Machine-learning estimates, not calculations

Calculations on P6/mmm LaCu2(10-11) on Pm-3m TmIn3(111) with estimated r²SCAN+rVV10 yield a work of separation of 2.01 J/m².
With estimated r²SCAN+rVV10, we obtain for a ScPt3(100)/CrB(111) junction a work of separation of 4.12 J/m².
Calculations on a Th(111)/WSi2(001) junction with estimated r²SCAN+rVV10 yield a work of separation of 3.55 J/m².
With estimated r²SCAN+rVV10, we obtain for a Co2MnAl(100)/Ca2SnO4(010) junction (remark: this method failed a lab check: work of separation) a work of separation of 2.79 J/m².
With estimated r²SCAN+rVV10, we obtain for a ScAl3(110)/CaZrO3(100) junction (remark: this method failed a lab check: work of separation) a work of separation of 2.06 J/m².
With estimated r²SCAN+rVV10, we obtain for the C-terminated Ti3AlC(001)/Os(0001) interface (remark: this method has passed no lab check, and failed one on pairs that react) a work of separation of 4.67 J/m².
With estimated r²SCAN+rVV10, we obtain for an Ag(100)/Ge(110) junction (remark: this method failed a lab check: work of separation) a work of separation of 1.75 J/m².
Calculations on a ZnCl2(010)/FeP2(101) junction with estimated r²SCAN+rVV10 yield a work of separation of 0.74 J/m².
Calculations on P63/m Nb3S4(10-10) on I4/mmm In(110) with estimated r²SCAN+rVV10 yield a work of separation of 1.46 J/m².
Calculations on the β-gallia-structured Ga2O3(100)/La(001) interface with estimated r²SCAN+rVV10 (remark: this method failed a lab check: a work of adhesion's change between two substrates) yield a work of separation of 1.61 J/m².
With estimated r²SCAN+rVV10, we obtain for P63/mmc Ti(0001) on Im-3m Mo(100) a work of separation of 5.34 J/m².
With estimated r²SCAN+rVV10, we obtain for a HoTe(100)/PrOCl(001) junction (remark: this method failed a lab check: work of separation) a work of separation of 0.3 J/m².